Surrogate-model predictions (not first-principles results).

According to ML-r2SCAN+rVV10 with HSE06 band edges, orthorhombic BaH2(100)/cubic BaO(100) has a valence band offset (BaH2 relative to BaO) of -0.10 eV.
At the ML-r2SCAN level, rhombohedral AlZn6In2Sb3S18 (R3) shows a static dielectric constant of 10.1.
At the ML-r2SCAN+rVV10 level, the tetragonal MgCaTe2 (112) surface (P-4m2) shows an ionization potential of 5.68 eV.
According to an ML model of a learned potential, amorphous Si67Y33 oxynitride with 10% N has a dens. of 3.35 g cm⁻³.